Machine-learning estimates, not calculations

| Formula | Space group | System | Functional | Remark | Result |
|---|---|---|---|---|---|
| β-Ga2O3 | C2/m | interstitial Sc (Sc_i) diffusion, q = +3 | estimated DFT-r2SCAN | - | migration barrier 0.82 eV |
| tetragonal SrTiO3 | - | complex of Zr incorporated on the Sr sublattice and Zn incorporated on the Sr sublattice | surrogate DFT-HSE06 | shallow levels aren't counted | (2+/−) thermodynamic transition level above the valence band edge 3.28 eV |
| diamond-cubic Si | Fd-3m | Be–vacancy pair moving on the Si sublattice, q = 0 | surrogate DFT-HSE06 | - | migration barrier 1.84 eV |
| cubic BAs | F-43m | interstitial Cr next to interstitial Cu | ML-predicted DFT-HSE06 | - | pairing energy for neutral pair from neutral constituents (> 0 is attractive) 0.93 eV |
| bixbyite In2O3 | Ia-3 | complex of Ti incorporated on the In sublattice and Ni incorporated on the In sublattice | surrogate DFT-HSE06 | shallow levels aren't counted | (+/0) thermodynamic transition level below the conduction band edge 1.7 eV |
| TiO2 | P42/mnm | Y migration by the interstitial mechanism, rutile, charge +3 | ML-DFT-HSE06 | - | migration barrier 1.43 eV |
| cubic GaAs | - | complex of Mg incorporated on the Ga sublattice and F incorporated on the As sublattice | ML-DFT-HSE06 | shallow levels aren't counted | (0/−) thermodynamic transition level below the conduction band edge 0.39 eV |
| monoclinic ordered Hf0.5Zr0.5O2 | Pc | complex of a Mn interstitial and La incorporated on the Hf sublattice, ordered alloy phase | ML-predicted DFT-HSE06 | - | pairing energy for La_Hf (q = -1) + Mn_i (q = +3) → (La_Hf-Mn_i) (q = +2) (> 0 is attractive) 0.8 eV |
| ferroelectric orthorhombic HfO2 | - | complex of a Co interstitial and Lu incorporated on the Hf sublattice | ML-DFT-HSE06 | shallow levels aren't counted | (−/2−) thermodynamic transition level above the valence band edge 5.2 eV |
| low quartz (SiO2) | - | complex of a H interstitial and Ca incorporated on the Si sublattice | ML-estimated DFT-HSE06 | shallow levels aren't counted | (−/3−) thermodynamic transition level above the valence band edge 7.53 eV |
| cubic CaF2 | Fm-3m | complex of a H interstitial and Zr incorporated on the Ca sublattice | ML-DFT-HSE06 | shallow levels aren't counted | (0/−) thermodynamic transition level above the valence band edge 8.57 eV |
| 2H-MoS2 | - | complex of Hf incorporated on the Mo sublattice and F incorporated on the S sublattice | estimated DFT-HSE06 | - | pairing energy for EF at midgap (> 0 is attractive) 1.45 eV |